Q: What does ML-r2SCAN with HSE06 band edges give for a Mg vacancy (V_Mg) in Mg3Al5Zn2Te6S4 in P3_121 (remark: further charges may be stable)?
A: The charge-state transition level (−/0) referenced to the VBM is 0.55 eV.